# Values estimated by a neural network for possibly hypothetical materials (not simulated directly)

ML-DFT (r2SCAN) run on Rb2MoO4 (Fddd) finished: vibrational free energy F_vib at T = 1000 K = -361 meV/atom